Surrogate-model predictions

At the estimated r²SCAN+rVV10 level, the anti-CdI2-structured Nb2C (01−12)/Os (0001) interface (remark: this method has passed no lab check, and failed one on pairs that react) shows a work of separation of 4.3 J/m².

According to estimated r²SCAN+rVV10, Fm-3m LaS(100) on I4/mmm Pa(101) has a work of separation of 1.9 J/m².